# ML estimates for possibly hypothetical materials (not simulated directly)

ML-DFT-r2SCAN predicts that Al₂Co₇Si₇Ni₄ (space group No. 156) has an elastic constant (C44) of 91.5 GPa. ML-r²SCAN+SOC gives Ca11(CN2)2N6 (space group P42/mnm) a valence spin splitting coefficient α of 0.0000 eV Å.